Surrogate-model predictions

[ML-estimated HSE06] zircon (ZrSiO4), carbon atom occupying an oxygen site paired with rhenium substituting for silicon: equilibrium binding energy at mid-gap = 2.62 eV
[ML-predicted HSE06] monoclinic HfO2 (P21/c), nearest-neighbor pair of Si on the Hf site and Re on the Hf site (remark: shallow levels aren't counted): -2/-3 transition level relative to the CBM (downward) = 0.4 eV
[ML-predicted HSE06] zinc-blende GaP, Ga vacancy directly beside a vacancy left by a missing Ga atom: binding energy (positive if they attract) (v_Ga(-2) + v_Ga(-2) → v_Ga–v_Ga(-4)) = -0.51 eV
[surrogate HSE06] 4H-SiC, Si at a C site beside Bi replacing a C atom: binding energy, neutral complex from neutral partners = 0.1 eV